compound	symmetry	system	method	remark	result
AuSi2O4	#88	-	ML-r2SCAN+U	-	direction-averaged coefficient of linear thermal expansion (CLTE) at room temperature 6.9 ×10⁻⁶ K⁻¹
SiC	R3m	In on Si's site	ML-DD-RSH-CAM	further charges may be stable	acceptor ionization energy (0/-) 0.74 eV
S2N2Se	R-3m	-	ML-r2SCAN	-	high-frequency dielectric constant ε∞ (r2SCAN) 10.6
InS3	#62	-	ML-r2SCAN+rVV10	-	predicted band gap 1.25 eV
a-GaSiTe (atomic ratio Ga:Si:Te = 12:12:76)	-	-	an ML model of a learned potential	-	mass density ρm 5.04 g/cm^3
Tl2Zn2Cd2Sn4O13	#8	-	ML-r2SCAN, quasi-harmonic to first order	-	average linear CTE at room temperature (r2SCAN) 7.4 ×10⁻⁶ K⁻¹
monolayer antimonene supported on Au(110)	-	-	ML-r2SCAN+rVV10	-	work of adhesion W_adh for rigid separation 1.13 J/m²
SrGaCu4Si4Mo6	P4/mmm	(112) surface	ML-r2SCAN	-	γ_surf 1.83 J/m²
RbLaCdCl6	#163	-	ML-r2SCAN+rVV10	-	mh 15.0 m0
Ga2Al2GeSb2Te	P222	-	ML-r2SCAN+rVV10	-	ΔHf -0.21 eV atom⁻¹
Cd3HgTe4	#121	cadmium–mercury anti-site defect pair, charge: 0	ML-r2SCAN+rVV10	-	antisite pair formation energy (nearby sites) 0.02 eV
Cs3RbCu2P2	#6	-	ML-r2SCAN+rVV10	-	ΔHf -0.40 eV atom⁻¹